* Zr₃Nb₂Zn (space group P4mm, No. 99), (110)-oriented surface: ML-RPBE DFT (RPBE) adsorption energy for H* -0.93 eV